Surrogate-model predictions

## IGZO (InGaZnO<sub>4</sub>) in P2/m, Cr interstitial defect neighboring a Ga antisite on the Zn site, ordered alloy structure
ML-estimated HSE results
binding energy of the complex (neutral defects, positive if bound): 0.22 eV

## monoclinic gallium oxide, N interstitial defect neighboring a substitutional B impurity at the Ga site
surrogate HSE results
binding energy of the complex (neutral defects, positive if bound): 0.84 eV

## 4H-SiC in P63mc, B on Si's site next to Mg on Si's site
ML-HSE results
binding energy of the complex ((B<sub>Si</sub>-Mg<sub>Si</sub>) (q = -2) formed from B<sub>Si</sub> (q = -1) + Mg<sub>Si</sub> (q = -1), positive if bound): -0.02 eV

## ZB indium phosphide, H interstitial defect neighboring a substitutional Ti impurity at the In site
ML-estimated HSE results
binding energy of the complex ((Ti<sub>In</sub>-H<sub>i</sub>) (q = +2) formed from Ti<sub>In</sub> (q = +1) + H<sub>i</sub> (q = +1), positive if bound): -0.16 eV

## periclase (magnesium oxide), Na interstitial defect neighboring a substitutional In impurity at the Mg site
surrogate HSE results
binding energy of the complex (p-type limit, E<sub>F</sub> = E<sub>v</sub>, positive if bound): -0.46 eV

## beta-Si3N4 in P63/m, P on N's site next to interstitial Cr
surrogate HSE results
binding energy of the complex ((P<sub>N</sub>-Cr<sub>i</sub>) (q = +2) formed from P<sub>N</sub> (q = 0) + Cr<sub>i</sub> (q = +2), positive if bound): 0.94 eV

## alpha-alumina, Cu interstitial defect neighboring a substitutional Hf impurity at the Al site
ML-estimated HSE results
binding energy of the complex (E<sub>F</sub> = E<sub>v</sub> + E<sub>g</sub>/2, positive if bound): -0.07 eV

## alpha-quartz SiO2 in P3221, Nb on Si's site next to interstitial O
surrogate HSE results
binding energy of the complex ((Nb<sub>Si</sub>-O<sub>i</sub>) (q = +1) formed from Nb<sub>Si</sub> (q = +1) + O<sub>i</sub> (q = 0), positive if bound): 0.56 eV

## silicon-I, Si interstitial neighboring a Be interstitial defect
surrogate HSE results
binding energy of the complex (neutral defects, positive if bound): 2.11 eV

## calcium fluoride (CaF<sub>2</sub>) in Fm-3m, substitutional O impurity at the F site neighboring a substitutional Li impurity at the Ca site
estimated HSE results
binding energy of the complex (neutral defects, positive if bound): 2.06 eV

## alpha-germanium, K interstitial defect neighboring a Co interstitial defect
ML-predicted HSE results
binding energy of the complex ((Co<sub>i</sub>-K<sub>i</sub>) (q = +2) formed from Co<sub>i</sub> (q = +1) + K<sub>i</sub> (q = +1), positive if bound): -0.17 eV

## monoclinic zirconia in P2<sub>1</sub>/c, Co interstitial defect neighboring a substitutional La impurity at the Zr site
ML-estimated HSE results
binding energy of the complex ((La<sub>Zr</sub>-Co<sub>i</sub>) (q = +2) formed from La<sub>Zr</sub> (q = -1) + Co<sub>i</sub> (q = +3), positive if bound): 0.93 eV

## rutile germanium dioxide, substitutional Y impurity at the Ge site neighboring a substitutional Sr impurity at the Ge site
surrogate HSE results
binding energy of the complex ((Sr<sub>Ge</sub>-Y<sub>Ge</sub>) (q = +2) formed from Sr<sub>Ge</sub> (q = +1) + Y<sub>Ge</sub> (q = +1), positive if bound): 1.16 eV

## hafnium oxide (HfO<sub>2</sub>) in Pca2<sub>1</sub>, Ni interstitial defect neighboring a Fe interstitial defect
ML-estimated HSE results
binding energy of the complex ((Fe<sub>i</sub>-Ni<sub>i</sub>) (q = +2) formed from Fe<sub>i</sub> (q = +1) + Ni<sub>i</sub> (q = +1), positive if bound): 0.09 eV

## Cu2O in Pn-3m, Al on Cu's site next to interstitial C
ML-estimated HSE results
binding energy of the complex (p-type limit, E<sub>F</sub> = E<sub>v</sub>, positive if bound): -0.62 eV

## rutile titanium dioxide, Cl interstitial defect neighboring a substitutional Ga impurity at the O site
ML-HSE results
binding energy of the complex ((Ga<sub>O</sub>-Cl<sub>i</sub>) (q = -1) formed from Ga<sub>O</sub> (q = -1) + Cl<sub>i</sub> (q = 0), positive if bound): 0.53 eV

## rhombohedral perovskite lanthanum aluminate, La monovacancy neighboring a substitutional Fe impurity at the La site
ML-HSE results
binding energy of the complex (neutral defects, positive if bound): 0.88 eV

## wurtzite AlN in P63mc, Mn on Al's site next to Sn on Al's site
estimated HSE results
binding energy of the complex ((Mn<sub>Al</sub>-Sn<sub>Al</sub>) (q = +1) formed from Mn<sub>Al</sub> (q = 0) + Sn<sub>Al</sub> (q = +1), positive if bound): 0.09 eV

## bixbyite indium oxide, substitutional Sb impurity at the In site neighboring a substitutional Ga impurity at the In site
ML-predicted HSE results
binding energy of the complex (Fermi level at the host's own trapped hole's level, positive if bound): -0.06 eV

## ZrSiO4 in I41/amd, As on Zr's site next to interstitial H
estimated HSE results
binding energy of the complex ((As<sub>Zr</sub>-H<sub>i</sub>) (q = -4) formed from As<sub>Zr</sub> (q = -3) + H<sub>i</sub> (q = -1), positive if bound): 0.06 eV

## wurtzite gallium nitride, N interstitial neighboring a substitutional Y impurity at the Ga site
estimated HSE results
binding energy of the complex ((Y<sub>Ga</sub>-N<sub>i</sub>) (q = +2) formed from Y<sub>Ga</sub> (q = 0) + N<sub>i</sub> (q = +2), positive if bound): 0.17 eV

## hexagonal lanthanum oxide in P-3m1, C interstitial defect neighboring a substitutional Nb impurity at the La site
ML-estimated HSE results
binding energy of the complex ((Nb<sub>La</sub>-C<sub>i</sub>) (q = -2) formed from Nb<sub>La</sub> (q = 0) + C<sub>i</sub> (q = -2), positive if bound): 1.39 eV

## zinc-blende GaAs in F-43m, Al on Ga's site next to interstitial C
surrogate HSE results
binding energy of the complex ((Al<sub>Ga</sub>-C<sub>i</sub>) (q = -1) formed from Al<sub>Ga</sub> (q = 0) + C<sub>i</sub> (q = -1), positive if bound): 0.3 eV

## zinc blende gallium phosphide, Co interstitial defect neighboring a substitutional Te impurity at the P site
ML-estimated HSE results
binding energy of the complex (p-type limit, E<sub>F</sub> = E<sub>v</sub>, positive if bound): -0.39 eV

## zinc blende ZnSe, substitutional S impurity at the Se site neighboring a substitutional As impurity at the Se site
ML-estimated HSE results
binding energy of the complex ((As<sub>Se</sub>-S<sub>Se</sub>) (q = +1) formed from As<sub>Se</sub> (q = +1) + S<sub>Se</sub> (q = 0), positive if bound): 0.24 eV

## disilicon dinitride oxide (Si<sub>2</sub>N<sub>2</sub>O) in Cmc2<sub>1</sub>, O antisite on the N site neighboring a substitutional Hf impurity at the Si site
ML-estimated HSE results
binding energy of the complex ((Hf<sub>Si</sub>-O<sub>N</sub>) (q = -3) formed from Hf<sub>Si</sub> (q = -2) + O<sub>N</sub> (q = -1), positive if bound): 1.28 eV

## ordered Hf<sub>0.5</sub>Zr<sub>0.5</sub>O<sub>2</sub> in Pc, substitutional Te impurity at the O site neighboring a substitutional Sc impurity at the Hf site, ordered alloy structure
surrogate HSE results
binding energy of the complex ((Sc<sub>Hf</sub>-Te<sub>O</sub>) (q = +1) formed from Sc<sub>Hf</sub> (q = -1) + Te<sub>O</sub> (q = +2), positive if bound): 0.98 eV

## cubic yttrium oxide in Ia-3, substitutional Mg impurity at the Y site neighboring a substitutional C impurity at the O site
ML-HSE results
binding energy of the complex (neutral defects, positive if bound): 3.37 eV

## hafnium silicate (HfSiO<sub>4</sub>) in I4<sub>1</sub>/amd, substitutional Mg impurity at the Hf site neighboring a substitutional Al impurity at the Si site
ML-predicted HSE results
binding energy of the complex ((Al<sub>Si</sub>-Mg<sub>Hf</sub>) (q = +1) formed from Al<sub>Si</sub> (q = 0) + Mg<sub>Hf</sub> (q = +1), positive if bound): 0.72 eV

## h-BN in P63/mmc, As on N's site next to F on N's site
ML-predicted HSE results
binding energy of the complex ((As<sub>N</sub>-F<sub>N</sub>) (q = +1) formed from As<sub>N</sub> (q = 0) + F<sub>N</sub> (q = +1), positive if bound): 0.99 eV

## 2H-WS2 in P63/mmc, N on S's site next to Sn on W's site
ML-HSE results
binding energy of the complex ((N<sub>S</sub>-Sn<sub>W</sub>) (q = -3) formed from N<sub>S</sub> (q = -1) + Sn<sub>W</sub> (q = -2), positive if bound): -0.96 eV